Predictions of a model fitted to DFT for known or invented materials (not calculations)

Compound  Symmetry  System  Theory  Remark  Result
AuI bilayer  -  -  ML-r2SCAN+rVV10  this method failed a lab check  work of adhesion (W_ad) 0.262 J m⁻²
La3MgS4  R-3m, #166  (10-17) surface  ML-RPBE  -  RPBE E_ad(OOH) 1.85 eV
Ba3WO6 (tribarium tungstate)  I4/m, #87  Ba–W exchange defect, charge: 0  ML-r2SCAN  -  E_f (close antisite pair) 5.29 eV
C11H16N2O2SiW  P-1, #2  -  ML-r2SCAN+rVV10  -  shear modulus 5.4 GPa
CuZn(110)/SnS2 monolayer contact  -  -  ML-r2SCAN+rVV10  -  work of adhesion W_adh for rigid separation 4.73 J m⁻²
LiI(100) (Fm-3m) with a NdPdBi(110) (F-43m) overlayer  -  -  ML-r2SCAN+rVV10 with HSE06 band edges  4f levels left out  valence band offset (NdPdBi relative to LiI) 3.27 eV
NaLi7Lu8O16  I41/amd, #141  -  ML-HSE06  -  ion-clamped dielectric constant 3.37
Ni9CuAg2  I4/mmm, #139  -  ML-r2SCAN  -  estimated E_gap 0.00 eV
ordered Ga0.125Al0.875P  F-43m, #216  -  ML-HSE06  -  ion-clamped dielectric constant 7.47
a-Al0.53Si0.28La0.19OxNy (N/(N+O) = 0.14)  -  -  ML-r2SCAN  a learned potential made the glass  estimated band gap (tail states included) 3.47 eV
monolayer SnSe2 on TaN(100)  -  -  ML-r2SCAN+rVV10  -  work of adhesion W_adh for rigid separation 3.64 J m⁻²
Nb3Pt  Fm-3m, #225  (111) surface  ML-r2SCAN  -  surface energy per unit area 2.48 J m⁻²
Ce3Ti3Br2ClO9  C2/m, #12  (131) surface  ML-r2SCAN  -  surface energy per unit area 0.59 J m⁻²
MgAcO(GaO3)  Pnma, #62  (210) surface  ML-r2SCAN  -  surface energy per unit area 0.97 J m⁻²
ZnMg2Al  Fm-3m, #225  (331) surface  ML-r2SCAN  -  workfunction 3.87 eV
SiC2N4(100) (Pn-3m) with a C(100) (Fd-3m) overlayer  -  -  ML-r2SCAN+rVV10 with HSE06 band edges  -  valence band offset (C relative to SiC2N4) 0.92 eV
La0.5Y0.5ScO3/KNb0.5Sb0.5O3 heterostructure grown on K0.5Ag0.5NbO3(001)  -  -  an ML model of a dielectric-dependent hybrid + SOC  this method failed a lab check  valence band offset (La0.5Y0.5ScO3 relative to KNb0.5Sb0.5O3) 0.34 eV
Ca4Be2Te3Se3  P-4m2  -  ML-r2SCAN+rVV10  without LO-TO splitting  highest optical phonon frequency at Γ 473 cm-1
BaBAsS4  Pnma, #62  (101) surface, from the bulk band edges  ML-HSE06  -  ionization energy 6.26 eV
Cs4KRbNb2O8  P21/m, #11  -  ML-r2SCAN  -  hole effective mass m_h* 14.0 m₀
a-Ta2O5-ZrO2-Nb2O5-La2O3 (24.6 mol% ZrO2, 11.4 mol% Nb2O5 and 5.3 mol% La2O3, balance Ta2O5)  -  -  ML-r2SCAN  a learned potential made the glass  ε_s 20.2
La2MnIr2  P-3, #147  -  ML-r2SCAN  -  bulk modulus B_0 93 GPa
GeTe(110) (Fm-3m) with a BiInO3(110) (Pna21) overlayer  -  -  ML-r2SCAN+rVV10 with HSE06 band edges  -  valence band offset (BiInO3 relative to GeTe) -2.75 eV
Ba2Mg2Sb3  C2/m, #12  Sb_i diffusion, path: the easiest  ML-r2SCAN+rVV10 on a learned potential's paths  -  migration barrier E_m 0.56 eV
B4C (boron carbide)  Cc, #9  Si on the C site, growth conditions giving the lowest defect formation energy  ML-r2SCAN with HSE06 band edges  further charges may be stable  ΔH_f (E_F = E_VBM + E_g/2) 1.18 eV
CaTlTiN3  P21, #4  -  ML-r2SCAN  -  average LTC at 300 K excluding isotope scattering, from r2SCAN Boltzmann transport calculations 5.9 W/mK
a-Sb7Se36Te57  -  -  ML-r2SCAN with HSE06's shift  a learned potential made the glass; this method failed a lab check  estimated optical band gap E_g from the Tauc plot 0.62 eV
Rh  Fm-3m  dilute Pt solute  ML-r2SCAN  -  ΔH_sol (elemental solute reference) -0.08 eV
Sc2O  C2/c, #15  (111) surface  ML-r2SCAN  -  workfunction 3.12 eV
a-HfO2-Ta2O5-ZrO2 (16.3 mol% Ta2O5 and 10.5 mol% ZrO2, balance HfO2)  -  -  ML-r2SCAN with HSE06's shift  a learned potential made the glass; this method failed a lab check  estimated optical band gap E_g from the Tauc plot 4.93 eV
Ag (silver)  -  Ta in dilute solid solution  ML-r2SCAN  -  ΔH_sol (elemental solute reference) 2.21 eV
Mg2Ga3Cu3Hg4S12  I-42m  -  ML-HSEsol  -  low-frequency dielectric constant 11.4